## AlSiTe3 (space group P-31m, trigonal), evaluated at temperature T = 300 K
ML-r2SCAN+rVV10 results
Wigner coherence term as a percentage of total κ_L: 2.7

## Sr3Ag4V2 (space group C2/m, monoclinic)
ML-r²SCAN results
lightness in the CIE L*a*b* color space: 79.7